Rough figures, taken from calculations and perturbed at random.

The E$_{c}$ − E$_{F}$ at the interface obtained with approximate r2SCAN with HSE06 band edges for the ZrRu$_{2}$/GaN(0001) metal-semiconductor junction (remark: this method failed its lab check) is about 0.38 eV.
The electron barrier height that approximate r2SCAN with hybrid band edges assigns to amorphous Nb0.6Ba0.4O1.38N0.35 on InGaSb2 (remark: a learned potential made the glass; this method failed its lab check) is 2.26 eV.
As for Pm-3n W(100) on P42/mnm MgF2(110) (remark: this method failed a lab check: a barrier's change between two metals on one substrate), the E$_{c}$ − E$_{F}$ at the interface with approximate r2SCAN+rVV10 with HSE06 band edges comes out at 2.95 eV.
The approximate r2SCAN+rVV10 with HSE06 band edges E$_{c}$ − E$_{F}$ at the interface for the TiTe$_{2}$–1L α-In$_{2}$Se$_{3}$ (tetrahedral In down) interface (remark: this method failed a lab check: a barrier's change between two contacts, against spectra) is about 1.35 eV.
In this work, the E$_{c}$ − E$_{F}$ at the interface for the Ir/AlGaAs$_{2}$(110) metal-semiconductor junction (remark: this method failed a lab check: a barrier's change between two contacts on one III–V crystal; this method failed a lab check: a barrier's change between two nitrides or other such compounds on Si or Ge) at the approximate r2SCAN with HSE06 band edges level is about 0.79 eV.
For the NiGa/β-Ga$_{2}$O$_{3}$(100) metal-semiconductor junction (remark: this method failed its lab check), the approximate r2SCAN with HSE06 band edges E$_{c}$ − E$_{F}$ at the interface is about 0.9 eV.
Within approximate r2SCAN with HSE06 band edges, the E$_{c}$ − E$_{F}$ at the interface for Cr on Ge(111) comes to about 0.57 eV.
In this work, the E$_{c}$ − E$_{F}$ at the interface for the Ag/GaAs(110) metal-semiconductor junction (remark: this method failed a lab check: a barrier's change between two contacts on one III–V crystal; this method failed a lab check: a barrier's change between two nitrides or other such compounds on Si or Ge) at the approximate r2SCAN with HSE06 band edges level is about 0.94 eV.
For the E$_{c}$ − E$_{F}$ at the interface for the Li/InGaP$_{2}$(001) metal-semiconductor junction (remark: this method failed a lab check: a barrier's change between two contacts on one III–V crystal; this method failed a lab check: a barrier's change between two nitrides or other such compounds on Si or Ge), the approximate r2SCAN with HSE06 band edges value is about 0.09 eV.
Evaluating the E$_{c}$ − E$_{F}$ at the interface for the La$_{5}$Si$_{3}$/ZnO(000$\bar{1}$) metal-semiconductor junction (remark: this method failed its lab check) with approximate r2SCAN with HSE06 band edges gives -0.26 eV.
Turning to the MgAg/F-terminated diamond(111) metal-semiconductor junction (remark: this method failed its lab check), the approximate r2SCAN with HSE06 band edges E$_{c}$ − E$_{F}$ at the interface amounts to about 0.4 eV.
Approximate r2SCAN+rVV10 with HSE06 band edges | Pm-3m SrHg(110) on P63mc GaN(11-20) (remark: this method failed a lab check: a barrier's change between two metals on one substrate) | E$_{c}$ − E$_{F}$ at the interface | about 0.51 eV
As for the NbGe$_{2}$/6H-SiC(0001) metal-semiconductor junction (remark: this method failed its lab check), the E$_{c}$ − E$_{F}$ at the interface with approximate r2SCAN with HSE06 band edges comes out at about 1.2 eV.
For TaIr3 on GaSb(001) (remark: this method failed its lab check), the E$_{c}$ − E$_{F}$ at the interface at the approximate r2SCAN with HSE06 band edges level of theory is 1.10 eV.
